All results below come from a machine-learned surrogate that estimates what the named method would give; none is a calculation or measurement. Some random noise has been added.

Turning to Sn(100) deposited over Cl at 8.4 atoms per nm² on Ti-ended Ti5Si3(0001) (Mn5Si3 structure) (remark: not checked against measurements), the ML-predicted r2SCAN relaxed adhesion energy (work per area to split the interface, minimized over which surface keeps the impurity) amounts to about 0.3 J/m2.
Density functional theory with ML-predicted r2SCAN+rVV10 puts the relaxed work of adhesion for the Ni(001)/spinel-type MgGa2O4(001) junction incorporating 1/4 ML of Cl (remark: this method failed a lab check: a work of adhesion's change between two substrates) at 0.3 J/m2.
If you need the work of separation (relaxed separated slabs minus the joined interface, per unit area, with the impurity on its preferred side) for Co(0001) bonded to MoSi2(001) (molybdenum disilicide structure) with 9.8 atoms/nm² of H in between (remark: this method has passed no lab check, and failed one on pairs that react), ML-predicted r2SCAN+rVV10 gives about 2.62 J/m2.
In the case of Ta(110) on Pd2Si(10-11) (Fe2P structure) with 10.6 atoms of O per square nanometre between them (remark: this method has passed no lab check, and failed one on pairs that react), the relaxed work of separation (cost per unit area of detaching the film, with the impurity on the more favourable face) from ML-predicted r2SCAN+rVV10 is 1.2 J/m2.
The ML-predicted r2SCAN result for the relaxed separation work (lower of the values for leaving the impurity on the film or on the substrate) of a layer of TiAl(101) on a substrate of Ti2N(101) (anti-rutile structure) with 2.6 atoms/nm² of F sandwiched between them (remark: not checked against measurements) is 1.89 J/m2.
